Values estimated by a neural network for real and hypothetical materials (not simulated directly):

ML-r²SCAN+rVV10 with HSE06 band edges run on Zn2P2S6 (C2/m), Se on S's site, in the growth that favours it most (remark: further charges may be stable) finished: formation energy (EF = Eg/2) = 0.05 eV
ML-r²SCAN with HSE06 band edges run on BaSr2Ge3Sb2AsP3 (Cc), C on P's site, in the growth that favours it most (remark: further charges may be stable) finished: formation energy (EF = Eg/2) = 2.70 eV
ML-r²SCAN with HSE06 band edges run on hexagonal BaSi4O9 (P-6c2, hexagonal), fluorine-on-oxygen substitution (F_O), optimal growth conditions for forming the defect (remark: further charges may be stable) finished: formation energy (EF = Eg/2) = 0.77 eV
an ML model of the study of a defect (r²SCAN, against HSE06's band edges) run on monoclinic Li8Cd4Sn4S15 (Pm, monoclinic), missing tin atom (V_Sn) (remark: further charges may be stable) finished: defect formation enthalpy at mid-gap EF under the growth conditions most favourable to the defect = 2.22 eV
ML-r²SCAN with HSE06 band edges run on orthorhombic Bi2GeO5 (Cmc2_1, orthorhombic), hydrogen interstitial defect (H_i), optimal growth conditions for forming the defect (remark: further charges may be stable) finished: formation energy (EF = Eg/2) = 0.35 eV
ML-r²SCAN+rVV10 with HSE06 band edges run on orthorhombic Ba2MgBi2 (Cmc2_1, orthorhombic), thulium-on-barium substitution (Tm_Ba), optimal growth conditions for forming the defect (remark: further charges may be stable) finished: formation energy (EF = Eg/2) = 0.79 eV
an ML model of the study of a defect (r²SCAN+rVV10, against HSE06's band edges) run on rhombohedral Ca2P2Se6 (R-3, rhombohedral), sulfur-on-phosphorus substitution (S_P) (remark: further charges may be stable) finished: defect formation enthalpy at mid-gap EF under the growth conditions most favourable to the defect = 1.94 eV
ML-r²SCAN+rVV10 with HSE06 band edges run on trigonal MgZnS2 (P3m1, trigonal), native sulfur interstitial (S_i), optimal growth conditions for forming the defect (remark: further charges may be stable) finished: formation energy (EF = Eg/2) = 1.51 eV
an ML model of the study of a defect (r²SCAN, against HSE06's band edges) run on kesterite Cu2BeSnSe4, hydrogen interstitial defect (H_i) (remark: further charges may be stable) finished: defect formation enthalpy at mid-gap EF under the growth conditions most favourable to the defect = 1.70 eV
ML-r²SCAN+rVV10 with HSE06 band edges run on monoclinic Si2SeS3 (Cm, monoclinic), iodine-on-selenium substitution (I_Se), optimal growth conditions for forming the defect (remark: further charges may be stable) finished: formation energy (EF = Eg/2) = 2.04 eV
ML-r²SCAN+rVV10 with HSE06 band edges run on orthorhombic silicon phosphide (SiP) (Cmc2_1, orthorhombic), chlorine interstitial defect (Cl_i), optimal growth conditions for forming the defect (remark: further charges may be stable) finished: formation energy (EF = Eg/2) = 2.15 eV
ML-r²SCAN with HSE06 band edges run on monoclinic Sr2Ti3O8 (C2/m, monoclinic), antimony-on-titanium substitution (Sb_Ti), optimal growth conditions for forming the defect (remark: further charges may be stable) finished: formation energy (EF = Eg/2) = -0.69 eV
ML-r²SCAN+rVV10 with HSE06 band edges run on monoclinic HgCd2SeTe2 (C2/c, monoclinic), missing cadmium atom (V_Cd), optimal growth conditions for forming the defect (remark: further charges may be stable) finished: formation energy (EF = Eg/2) = 1.22 eV
ML-r²SCAN with HSE06 band edges run on SrCuInS3 (P21/m), S on In's site, in the growth that favours it most (remark: further charges may be stable) finished: formation energy (EF = Eg/2) = 2.20 eV
ML-r²SCAN+rVV10 with HSE06 band edges run on hexagonal zinc telluride (ZnTe) (P6_3mc, hexagonal), lithium-on-zinc substitution (Li_Zn), optimal growth conditions for forming the defect (remark: further charges may be stable) finished: formation energy (EF = Eg/2) = -0.30 eV
an ML model of the study of a defect (r²SCAN, against HSE06's band edges) run on hexagonal silicon carbide (SiC) (P6_3mc, hexagonal), native carbon interstitial (C_i) (remark: further charges may be stable) finished: defect formation enthalpy at mid-gap EF under the growth conditions most favourable to the defect = 6.34 eV
ML-r²SCAN with HSE06 band edges run on rhombohedral YZnPO (R-3m, rhombohedral), carbon-on-phosphorus substitution (C_P), optimal growth conditions for forming the defect (remark: further charges may be stable) finished: formation energy (EF = Eg/2) = 1.37 eV
an ML model of the study of a defect (r²SCAN, against HSE06's band edges) run on monoclinic Ca4GeN4 (P2_1/c, monoclinic), boron interstitial defect (B_i) (remark: further charges may be stable) finished: defect formation enthalpy at mid-gap EF under the growth conditions most favourable to the defect = 2.00 eV
ML-r²SCAN with HSE06 band edges run on triclinic Al17O21P3 (P1, triclinic), phosphorus-on-oxygen antisite (P_O), optimal growth conditions for forming the defect (remark: further charges may be stable) finished: formation energy (EF = Eg/2) = 2.39 eV
ML-r²SCAN with HSE06 band edges run on orthorhombic aluminium tantalate (AlTaO4) (Pnc2, orthorhombic), aluminum-on-tantalum antisite (Al_Ta), optimal growth conditions for forming the defect (remark: further charges may be stable) finished: formation energy (EF = Eg/2) = 1.10 eV
ML-r²SCAN with HSE06 band edges run on tetragonal BaAs3O8 (P4_2/m, tetragonal), sulfur-on-oxygen substitution (S_O), optimal growth conditions for forming the defect (remark: further charges may be stable) finished: formation energy (EF = Eg/2) = 3.16 eV
ML-r²SCAN+rVV10 with HSE06 band edges run on Ca2SiSe4 (Pnma), Li on Ca's site, in the growth that favours it most (remark: further charges may be stable) finished: formation energy (EF = Eg/2) = -0.09 eV
ML-r²SCAN with HSE06 band edges run on triclinic CaBi6V4O20 (P-1, triclinic), chromium-on-bismuth substitution (Cr_Bi), optimal growth conditions for forming the defect (remark: further charges may be stable) finished: formation energy (EF = Eg/2) = 1.34 eV
an ML model of the study of a defect (r²SCAN, against HSE06's band edges, with one trapped carrier's self-interaction removed) run on orthorhombic Rb2Pd3S4 (Fmmm, orthorhombic), copper interstitial defect (Cu_i) (remark: further charges may be stable) finished: defect formation enthalpy at mid-gap EF under the growth conditions most favourable to the defect = 1.13 eV
ML-r²SCAN+rVV10 with HSE06 band edges run on monoclinic hafnium molybdate (HfMo2O8) (C2/m, monoclinic), native molybdenum interstitial (Mo_i), optimal growth conditions for forming the defect (remark: further charges may be stable) finished: formation energy (EF = Eg/2) = 1.16 eV
ML-r²SCAN with HSE06 band edges run on tetragonal BaMo4O8(PO4)2 (I-42m, tetragonal), cesium-on-barium substitution (Cs_Ba), optimal growth conditions for forming the defect (remark: further charges may be stable) finished: formation energy (EF = Eg/2) = 0.63 eV
ML-r²SCAN with HSE06 band edges run on orthorhombic tellurium dioxide (TeO2) (P2_12_12_1, orthorhombic), iodine-on-tellurium substitution (I_Te), optimal growth conditions for forming the defect (remark: further charges may be stable) finished: formation energy (EF = Eg/2) = 1.49 eV
ML-r²SCAN with HSE06 band edges run on orthorhombic Ca2BiVO6 (Cmc2_1, orthorhombic), nitrogen-on-oxygen substitution (N_O), optimal growth conditions for forming the defect (remark: further charges may be stable) finished: formation energy (EF = Eg/2) = 2.55 eV
ML-r²SCAN+rVV10 with HSE06 band edges run on rhombohedral Bi2MgSe4 (R-3m, rhombohedral), hydrogen interstitial defect (H_i), optimal growth conditions for forming the defect (remark: further charges may be stable) finished: formation energy (EF = Eg/2) = 1.42 eV
ML-r²SCAN+rVV10 with HSE06 band edges run on AuAsS (Pca21), F on S's site, in the growth that favours it most (remark: further charges may be stable) finished: formation energy (EF = Eg/2) = 1.62 eV
ML-r²SCAN with HSE06 band edges run on K3Sb (Fm-3m), W on Sb's site, in the growth that favours it most (remark: further charges may be stable) finished: formation energy (EF = Eg/2) = 3.09 eV
ML-r²SCAN with HSE06 band edges run on Ba4PtTi2O10 (Cmce), Na on Ba's site, in the growth that favours it most (remark: further charges may be stable) finished: formation energy (EF = Eg/2) = 0.12 eV